{"formula": "Na3CuNiAuO5", "sg": "C2/c", "xc": "ML-hybrid DFT (HSE06)", "estimated energy gap [eV]": 2.89}
{"formula": "In0.8125Ga0.1875As0.8125Sb0.1875/In0.3125Al0.6875As heterojunction grown on AlSb(110)", "xc": "ML-HSE06+SOC", "remark": "this method failed a lab check", "VBO (first layer − the second layer) [eV]": 0.27}
{"formula": "bcc germanium", "case": "Au as a dilute alloying solute", "xc": "ML-DFT (r2SCAN)", "impurity solution energy relative to its pure element [eV]": 0.55}
{"formula": "V2Ga5 on InAlAs2(110)", "xc": "ML-r2SCAN with HSE06 band edges", "remark": "this method failed a lab check", "electron injection barrier [eV]": 0.55}
{"formula": "Ba2GeS5", "sg": "Cm", "case": "(001) surface", "xc": "ML-r2SCAN+rVV10", "ionisation energy [eV]": 4.59}
{"formula": "SrAgSn", "sg": "Cmcm", "xc": "ML-DFT (r2SCAN)", "room-temperature resistivity [μΩ-cm]": 32.5}
{"formula": "Ga7AgSr2", "sg": "P4mm, tetragonal", "xc": "ML-DFT (r2SCAN)", "ΔE_f [eV atom⁻¹]": -0.45}
{"formula": "LaSi2P6", "sg": "Cmc21", "case": "Cu on P's site", "xc": "ML-r2SCAN with HSE06 band edges", "remark": "further charges may be stable", "(0/1-) defect level above the top of the valence band [eV]": 0.66}
{"formula": "amorphous Sr49As42Ti9 oxynitride with 27% N", "xc": "ML-hybrid DFT (HSE06)", "remark": "a learned potential made the glass", "estimated E_g including tail states [eV]": 3.60}
{"formula": "Nd2Bi", "sg": "I4/mmm", "case": "(103) surface", "xc": "ML-DFT (r2SCAN)", "r²SCAN ΔE_ads(H) [eV]": -1.09}
{"formula": "P-3m1 Mg3Nb6O11(11-20) on R-3m NaTmS2(10-14), fit 2", "xc": "ML-r2SCAN+rVV10 with HSE06 band edges", "remark": "4f levels left out", "VBO (film − the substrate) [eV]": 1.69}
{"formula": "MgTb2Si2", "sg": "P4/mbm, tetragonal", "xc": "ML-DFT (PBEsol)", "ΔE_f [eV atom⁻¹]": -0.75}
{"formula": "a-Si0.8Ge0.2O2/1L MoS2 heterojunction", "xc": "ML-r2SCAN with hybrid band edges", "remark": "a learned potential made the glass; this method failed a lab check", "electron tunneling barrier [eV]": 2.55}
{"formula": "Si0.3125Ge0.6875/Si0.75Ge0.25 heterojunction grown on Si0.75Ge0.25(110)", "xc": "ML-HSE06+SOC", "remark": "this method failed a lab check", "VBO (first layer − the second layer) [eV]": 0.46}
{"formula": "PbSc3C(310)", "sg": "Pm-3m, cubic", "xc": "ML-DFT (r2SCAN)", "specific surface energy [J/m2]": 1.63}
{"formula": "Sr2HfTe4", "sg": "Pbam", "xc": "ML-r2SCAN+rVV10", "effective hole mass [mₑ]": 0.47}
{"formula": "SnPH7", "sg": "P1, triclinic", "xc": "ML-r2SCAN+rVV10", "effective hole mass [mₑ]": 1.29}
{"formula": "non-crystalline Y0.48Hf0.34Nb0.18O1.85", "xc": "ML-r2SCAN+rVV10", "remark": "a learned potential made the glass", "ΔE_f [eV atom⁻¹]": -3.65}
{"formula": "Ru in Co at 650 K", "xc": "ML-DFT (r2SCAN)", "grain boundary segregation free energy [eV]": -0.23}
{"formula": "Cs6Ac2Si5Se9S7", "sg": "P21", "xc": "ML-HSE06+D3", "estimated energy gap [eV]": 3.50}
{"formula": "Al0.9375Ga0.0625As/GaAs0.375P0.625 heterojunction grown on GaAs(001)", "xc": "ML-HSE06+SOC", "remark": "this method failed a lab check", "CBO (second layer − the first layer) [eV]": 0.10}
{"formula": "AlScSrO4", "sg": "Cccm, orthorhombic", "case": "at 300 K", "xc": "ML-DFT (r2SCAN)", "monoisotopic lattice thermal conductivity [W/(m·K)]": 7.0}
{"formula": "Ag2Se6As2F12", "sg": "P-1, triclinic", "xc": "ML-r2SCAN+rVV10", "bulk elastic modulus [GPa]": 25.7}
{"formula": "GaHgAgTe3", "sg": "C2221, orthorhombic", "case": "neutral vacancy on the Ag sublattice, Ag-rich", "xc": "ML-r2SCAN+rVV10", "defect formation enthalpy ΔH_f [eV]": 0.39}
{"formula": "MnAsMg", "sg": "Immm", "case": "(010) surface", "xc": "ML-r2SCAN+rVV10", "electron work function [eV]": 3.80}
{"formula": "CoMn2Ge", "sg": "Imm2, orthorhombic", "xc": "ML-DFT (r2SCAN)", "mean linear CTE at 300 K [×10⁻⁶ K⁻¹]": 16.5}
{"formula": "non-crystalline Ti0.36As0.28Se0.36", "xc": "ML-r2SCAN+rVV10", "remark": "a learned potential made the glass", "modulus of elasticity [GPa]": 54}
{"formula": "Cu4Zn7Sc3O15", "sg": "P3, trigonal", "case": "migration of the Zn vacancy, ion charge: 2, path: the easiest", "xc": "ML-r2SCAN on a learned potential's paths", "migration energy ΔE_m [eV]": 0.83}
{"formula": "monolayer MoSSe (Se side down) on Ir(100)", "xc": "ML-r2SCAN+rVV10", "W_ad (unrelaxed) [J/m2]": 1.59}
{"formula": "Ca2Si2AsP3(001)", "sg": "C2, monoclinic", "case": "from the bulk band edges", "xc": "ML-hybrid DFT (HSE06)", "ionisation energy [eV]": 4.54}
{"formula": "TlK3Rb2Br6", "sg": "C2/m, monoclinic", "xc": "ML-r2SCAN+rVV10", "estimated energy gap [eV]": 4.25}
{"formula": "Ca2SSi", "sg": "P21/m", "case": "(001) surface", "xc": "ML-DFT (r2SCAN)", "electron work function [eV]": 1.90}